Calculated results with some random noise added

Task: estimate the approximate HSE06 result for F on O's site next to interstitial N in baddeleyite-type HfO2 (remark: F_O–N_i can rearrange into a lower defect; N_i can rearrange into a lower defect).
Answer: complex binding energy for total charge +4 -0.3 eV

Task: estimate the approximate HSE06 hybrid DFT result for vanadium (V, which isn't a vacancy) on Si's site next to interstitial F in 4H-SiC (space group P63mc).
Answer: donor level (+/0) above Ev 1.06 eV

Task: estimate the approximate HSE06 result for a fluorine atom occupying an oxygen site paired with a missing aluminum atom in theta-Al2O3.
Answer: E_B (neutral) 6.44 eV